Surrogate-model predictions

baddeleyite-type HfO2, Lu_Hf-O_i pair
functional: ML-estimated HSE06
complex binding energy, Lu_Hf(-1) + O_i(0) → Lu_Hf–O_i(-1): 0.3 eV

wurtzite GaN, complex of Sc substituting for Ga and a N interstitial
functional: ML-HSE06
fixed-charge binding energy (q = -1): 0.68 eV

bixbyite In2O3, N-for-O substitution complexed with a vanadium interstitial
functional: ML-HSE06 hybrid DFT
remark: shallow levels aren't counted
transition level (+5/+6) above Ev: 0.4 eV

alpha-Al2O3 (R-3c), Fe substituting for Al directly beside one C atom in place of a host Al atom
functional: surrogate HSE06
remark: shallow levels aren't counted
thermodynamic charge transition level (-4/-5) from the valence band: 7.3 eV

zinc-blende ZnS, nearest-neighbor pair of a hafnium atom occupying a zinc site and a Cl_S substitution
functional: estimated HSE06
binding energy (positive if they attract) (between neutral defects): 0.44 eV

BeO (P63mc), interstitial Au diffusion, wurtzite, charge -1
functional: ML-HSE06
energy barrier for diffusion (excluding formation): 0.96 eV

CaF2 (Fm-3m), Cd on Ca's site next to Ge on Ca's site
functional: ML-estimated HSE06
binding energy (positive if they attract) (Cd_Ca(-2) + Ge_Ca(-2) → Cd_Ca–Ge_Ca(-4)): -0.18 eV

SiC (F-43m), titanium migration by the interstitial mechanism, 3C, charge 0
functional: ML-predicted r2SCAN
rate-limiting migration barrier: 2.18 eV

rock-salt MgO, nearest-neighbour pair of an extra Fe atom between lattice sites and the Na_Mg substitutional defect
functional: surrogate HSE06
binding energy when E_F lies at mid-gap: 0.65 eV

SnO (P4/nmm), C on the O site paired with a O vacancy carrying total charge 0, tetragonal
functional: ML-r2SCAN
diffusion barrier: 1.52 eV

YF3, -1 state of mobile interstitial Au, orthorhombic
functional: ML-estimated r2SCAN
energy barrier for diffusion (excluding formation): 0.92 eV

zinc-blende ZnTe, interstitial Re atom carrying total charge 0
functional: ML-estimated r2SCAN
migration enthalpy: 0.68 eV

hafnon, HfSiO4, complex of a barium atom occupying a hafnium site and an extra, interstitial silicon atom
functional: estimated HSE06
remark: shallow levels aren't counted
distance of the 0/-2 level below the conduction band: 1.62 eV

zinc-blende ZnSe, 0 state of S_Se–V_Se pair
functional: ML-r2SCAN
migration barrier: 2.23 eV

rhombohedral LaAlO3, Zr_Al substitutional defect and a single Ca atom replacing La on neighbouring sites
functional: ML-estimated HSE06
binding energy of the complex formed via Ca_La(-1) + Zr_Al(+1) → Ca_La–Zr_Al(0): 0.26 eV

zinc-blende GaAs, P at a site normally held by Ga with one N atom in place of a host As atom as its nearest neighbour
functional: estimated HSE06
binding energy in the neutral charge state: 0.82 eV

2H-WS2, In_W-Se_S complex
functional: ML-estimated HSE06
binding energy for In_W(-1) + Se_S(0) → In_W–Se_S(-1): -0.06 eV

diamond-cubic Ge (Fd-3m), Cu-on-Ge substitution and the K interstitial side by side
functional: ML-predicted HSE06
binding energy (positive if they attract) (Cu_Ge(-3) + K_i(+1) → Cu_Ge–K_i(-2)): 1.03 eV

β-Ga2O3 (C2/m), Al on Ga's site next to interstitial Cu
functional: surrogate HSE06
remark: shallow levels aren't counted
depth of the +2/+1 level below the CBM: 2.26 eV

zinc-blende GaP, one Ca atom in place of a host Ga atom in the first coordination shell of the C-on-Ga substitution
functional: surrogate HSE06
binding energy of the pair in charge state -2: 0.28 eV

quartz-type GeO2, Mg on Ge's site next to W on Ge's site
functional: ML-HSE06
binding energy of the complex formed via Mg_Ge(-2) + W_Ge(0) → Mg_Ge–W_Ge(-2): 0.49 eV

zinc-blende BAs, interstitially diffusing Pt carrying total charge 0
functional: surrogate r2SCAN
migration energy: 1.15 eV

bulk hexagonal BN, complex of C replacing a N atom and interstitial F
functional: ML-predicted HSE06
binding energy with pair and constituents neutral: 2.72 eV

bulk 2H-MoS2, titanium replacing a molybdenum atom beside sodium at a molybdenum site
functional: surrogate HSE06
remark: shallow levels aren't counted
thermodynamic charge transition level (-2/-3) from the valence band: 1.13 eV

HfZrO4 (Pc), Si on the Hf sublattice and Re on the Zr sublattice on neighbouring sites, an ordered alloy
functional: estimated HSE06
remark: shallow levels aren't counted
ε(+1/0) − E_V: 3.76 eV

TiO2, interstitially diffusing Ta in the +3 charge state, anatase
functional: estimated HSE06
migration barrier: 1.8 eV

β-Si3N4, Si substituting for N next to Ga substituting for Si
functional: ML-HSE06
defect-pair binding energy for Ga_Si(0) + Si_N(+2) → Ga_Si–Si_N(+2): 3.4 eV

zinc-blende SiGe (F-43m), nearest-neighbor pair of S substituting for Si and Lu substituting for Si, an ordered alloy
functional: ML-predicted HSE06
complex binding energy, Lu_Si(-1) + S_Si(+2) → Lu_Si–S_Si(+1): 0.83 eV

diamond cubic Si (Fd-3m), complex of Al in place of one Si atom and Pd in place of one Si atom
functional: surrogate HSE06
remark: shallow levels aren't counted
0/-1 level, VBM-referenced: 0.69 eV

C (Fd-3m), As_C-Ti_C complex
functional: ML-estimated HSE06
complex binding energy with E_F at the conduction band's bottom: 2.04 eV

α-quartz SiO2 (P3221), nearest-neighbour pair of Sc occupying one Si site and the Si vacancy
functional: surrogate HSE06
binding energy at E_F = mid-gap: 2.14 eV

monoclinic ZrO2 (P21/c), Ag at a site normally held by Zr with a single Li atom replacing Zr as its nearest neighbour
functional: ML-HSE06
complex binding energy, Ag_Zr(0) + Li_Zr(0) → Ag_Zr–Li_Zr(0): 1.17 eV